Estimates, from a fitted model

# ML-estimated volume per atom [Å³]
K2RbI3 [Pnma], 45.9
CaAsBrO2, 18.69
CaCe2OF2, 18.34
Cs3Nb2O11 [P21/c], 19.01
GdRu4As12, 18.07
Cs2V4Zn3.92Mn0.08O15, 16.46
MnCl2O6 [Pa-3], 15.14
CsP2HWO9, 15.08
MnV2H4O8, 10.53
Hf10Ge7, 18.73
Rb3HfF7 [P4/mbm], 18.58
TiW2O8, 16.56
K10CoSb3I3O24, 15.55
Fe6As9Se4S10O20F65, 15.22
SrZn(GeO3)2, 12.78
CeGa5Ni, 17.99